Rough figures, taken from calculations and perturbed at random.

We consider v_O-mediated S_O diffusion in rock-salt MgO (2+ charge state), for which the approximate HSE Em (3D) is about 2.13 eV.
System: v_Mo-mediated In_Mo diffusion in bcc Mo; functional: approximate r²SCAN; Arrhenius activation energy for diffusion: 4.12 eV.
For fluorite CaF₂(110) on orthorhombic Ca₃AsN(100), the ΔEc (CaF₂ relative to Ca₃AsN) expected from approximate r2SCAN+rVV10 with HSE06 band edges is 1.67 eV.
The approximate HSE pairing energy (neutral pair from neutral constituents, positive means attraction) for Al-site Hf complexed with Al-site Y in corundum (Al₂O₃) is 0.58 eV.
Next is 4H-SiC with an a-In₂Ti₂O₇ overlayer (remark: a learned potential made the glass), where approximate r2SCAN with hybrid band edges puts the valence band offset (barrier for holes) at 2.70 eV.
[approximate HSE06 + SOC] The segregation energy with respect to a bulk site for the Sn_Si defect coordinated to 3 Ge and 1 Si at site 1 in plane 3 of Si₀.₅Ge₀.₅/a-Ti₀.₃₃(Si,Ge)0.67 junction sample 4 is -0.1 eV.
As for selenium occupying the arsenic site at the boundary between the Al₀.₅Ga₀.₅As layer and the underlying GaAs(001) (areal density 0.78 × 10¹⁴ cm⁻²), the interface segregation energy with respect to a bulk-like site in GaAs with approximate r²SCAN comes out at -0.03 eV.
The approximate HSE functional places the pairing energy (neutral pair from neutral constituents, positive means attraction) for Hf-site In complexed with interstitial Cu in monoclinic HfO₂ at 4.79 eV.
The approximate r²SCAN prediction for the pairing energy ((Cl_O–Ta_Zr)²⁺ formed from Cl_O¹⁺ + Ta_Zr¹⁺, positive means attraction) of Cl on O's site next to Ta on Zr's site in monoclinic ZrO2 (P21/c) is about -0.25 eV.
Within the approximate r²SCAN approximation, the (1-/2-) level relative to the valence band maximum for Ga-site Ge complexed with a missing Ga atom in alpha-GaN takes the value 0.77 eV.
Approximate HSE | N at a substitutional site complexed with a C vacancy in cubic diamond (C) | pairing energy (Fermi level in the middle of the gap, positive means attraction) | 3.8 eV
We consider Ga_Ge or Ga_Si at the Ge/Si₀.₂₅Ge₀.₇₅(001) heterointerface (areal density 0.79 × 10¹⁴ cm⁻²) (remark: the alloy is an ordered stand-in), for which the approximate r²SCAN interface segregation energy with respect to a bulk-like site in Si₀.₂₅Ge₀.₇₅ is -0.03 eV.
For the interface segregation energy with respect to a bulk-like site in Si₀.₂₅Ge₀.₇₅ of N_Ge or N_Si at the Ge/Si₀.₂₅Ge₀.₇₅(001) heterointerface (areal density 1.59 × 10¹⁴ cm⁻²) (remark: another sort of site lies lower; the alloy is an ordered stand-in), approximate r²SCAN yields about 0.0 eV.
With exchange and correlation described by approximate r2SCAN+rVV10 with HSE06 band edges, the ΔEc (WSeTe relative to In₂Se₃-oct) for the 2D heterostructure WSeTe/In2Se3-oct (remark: unreliable, as it has next to no gap) is 1.72 eV.
The value we adopt for the approximate HSE pairing energy (Fermi level at the conduction band minimum, positive means attraction) of Si-site Al complexed with Si-site C in β-Si₃N₄ (P6₃/m, hexagonal) (remark: C_Si(-4) can rearrange into a lower defect; some electrons of C_Si(-4) may be the host's own; C_Si(-4) may not be converged) is about -1.21 eV.
Note on a Σ27(115) grain boundary in Cu with C in hole 1 and O for its roomy atom and its tight atom taken out: segregation energy per defect with approximate r2SCAN (Ansatz, relaxing) is -0.9 eV.
The ΔEc (Mo₀.₅W₀.₅Se₂ relative to PtSe₂) obtained with approximate r2SCAN+rVV10 with HSE06 band edges for the 2D heterostructure Mo₀.₅W₀.₅Se₂/PtSe₂ is about 0.30 eV.
